{"compound": "HfFe2CaO6", "space_group": "R3, No. 146", "system": "at 300 K", "method": "ML-r2SCAN", "lattice thermal conductivity in 100 nm grains [W/(m K)]": 3.63}